ML-r²SCAN+rVV10 gives amorphous Zr15.5Sc11.6Si8.1O64.7 (remark: a learned potential made the glass) a Young's modulus of 119 GPa. ML-r²SCAN gives TlGa2AlAs4 (I-4) a mean lattice thermal conductivity with one isotope of each element at 300 K by the Boltzmann equation in r2SCAN of 11 W/(m K).